CeK2PoSeO5 in P4/nmm
functional: ML-r2SCAN shifted to the HSE06 gap
ideal PCE at 0.5 μm absorber thickness (direct transitions only): 17.5 %

ZnY2F8 in C2/c
functional: ML-r2SCAN+rVV10 shifted to the HSE06 gap
ideal PCE at 0.5 μm absorber thickness (direct transitions only): 0.0 %

LiTiVO4 in Cmcm
functional: ML-r2SCAN shifted to the HSE06 gap
ideal PCE at 0.5 μm absorber thickness (direct transitions only): 5.7 %

CeSnCl6 in P-31m
functional: ML-r2SCAN+U+rVV10 shifted to the HSE06 gap
ideal PCE at 0.5 μm absorber thickness (direct transitions only): 23.0 %

NiB4O7 in P6522
functional: ML-r2SCAN+U shifted to the HSE06 gap
ideal PCE at 0.5 μm absorber thickness (direct transitions only): 0.1 %

TaNa3O4 in C2/c
functional: ML-r2SCAN shifted to the HSE06 gap
ideal PCE at 0.5 μm absorber thickness (direct transitions only): 0.0 %

K2Eu4O7 in P-1
functional: ML-r2SCAN shifted to the HSE06 gap
ideal PCE at 0.5 μm absorber thickness (direct transitions only): 3.5 %

Bi2Y4S9 in Pnma
functional: ML-r2SCAN+rVV10 shifted to the HSE06 gap
ideal PCE at 0.5 μm absorber thickness (direct transitions only): 12.4 %

In2RaSiGeS7 in P3
functional: ML-r2SCAN shifted to the HSE06 gap
ideal PCE at 0.5 μm absorber thickness (direct transitions only): 4.2 %

SrGe3Se4 in I4/mmm
functional: ML-r2SCAN+rVV10 shifted to the HSE06 gap
ideal PCE at 0.5 μm absorber thickness (direct transitions only): 20.4 %

BiLi2IF8 in I-4
functional: ML-r2SCAN shifted to the HSE06 gap
ideal PCE at 0.5 μm absorber thickness (direct transitions only): 0.0 %

BaZnP2O7 in Pbam
functional: ML-r2SCAN shifted to the HSE06 gap
ideal PCE at 0.5 μm absorber thickness (direct transitions only): 0.0 %

Bi2RbCsSe4 in C2
functional: ML-r2SCAN+rVV10 shifted to the HSE06 gap
ideal PCE at 0.5 μm absorber thickness (direct transitions only): 18.7 %

GdNb2O6 in P-1
functional: ML-r2SCAN shifted to the HSE06 gap
ideal PCE at 0.5 μm absorber thickness (direct transitions only): 26.8 %

SnCoAc2O6 in C2/m
functional: ML-r2SCAN+U shifted to the HSE06 gap
ideal PCE at 0.5 μm absorber thickness (direct transitions only): 0.0 %

C27H20Cl2O3 in P1
functional: ML-r2SCAN+rVV10 shifted to the HSE06 gap
ideal PCE at 0.5 μm absorber thickness (direct transitions only): 0.6 %

La2BaTeO7 in P21/c
functional: ML-r2SCAN shifted to the HSE06 gap
ideal PCE at 0.5 μm absorber thickness (direct transitions only): 0.0 %

CdSHI in Pmn21
functional: ML-r2SCAN+rVV10 shifted to the HSE06 gap
ideal PCE at 0.5 μm absorber thickness (direct transitions only): 4.4 %

SnLu2K2O6 in C2/m
functional: ML-r2SCAN+U shifted to the HSE06 gap
ideal PCE at 0.5 μm absorber thickness (direct transitions only): 0.0 %

K2ReBr5F in I4mm
functional: ML-r2SCAN+rVV10 shifted to the HSE06 gap
ideal PCE at 0.5 μm absorber thickness (direct transitions only): 3.1 %

Y2GeTaN5 in Cmc21
functional: ML-r2SCAN shifted to the HSE06 gap
ideal PCE at 0.5 μm absorber thickness (direct transitions only): 18.2 %

ZrY2RbKS6 in C2/c
functional: ML-r2SCAN+rVV10 shifted to the HSE06 gap
ideal PCE at 0.5 μm absorber thickness (direct transitions only): 1.6 %

PbRbSbBr6 in P63/mmc
functional: ML-r2SCAN+rVV10 shifted to the HSE06 gap
ideal PCE at 0.5 μm absorber thickness (direct transitions only): 1.1 %

AlCaGeO4F in C2/c
functional: ML-r2SCAN shifted to the HSE06 gap
ideal PCE at 0.5 μm absorber thickness (direct transitions only): 0.1 %